Formula & Symmetry & Method & Electronic contribution to the dielectric constant from r2SCAN \\
\hline
Cd$_8$HgMg$_7$S$_8$Se$_8$ & P1, #1 & ML-r2SCAN & 5.16 \\